Estimates, from a fitted model

Columns: ML-estimated melting point [K]; ML-estimated volume per atom [Å³]
K3Sb2I9, 772 43.7
Mg₃O₆Te, 2104 10.71
KCTeN, 548 25.8
CuLi₂F₄, 964 10.25
Os₂₃Pb₆ (Fm-3m, cubic), 2057 15.75
Au₁₄RhGa₄Ti, 1039 16.55
PtGa₄ (P3c1, trigonal), 779 17.29
I₂O₇, 465 14.39
K₀.₁Rb₀.₉Cl, 921 35.6
K6ReOs2Br18, 724 31.1
Zn₂Ba, 814 26.8
PdAl₂, 1518 16.73
CdLiF₃, 1099 11.72
Ga₉Ru₈Tb₂₆, 1238 24.3
Pr₅N₃ (P6₃/mcm, hexagonal), 1834 21.9
ScGdSe₃ (Pnma, orthorhombic), 1691 24.2
Co₄TmP₂, 1687 12.65
Ba₂Y₀.₈₃AlBi₀.₁₇Te₅, 1381 35.0
F₂, 78.0 15.15
ReCs2, 684 49.2
Mn₂Yb, 1282 18.07
LuBr₃ (lutetium tribromide), 1227 33.2
InCu₇, 1259 12.90
TlPbCl₃ (thallium lead trichloride), 631 28.9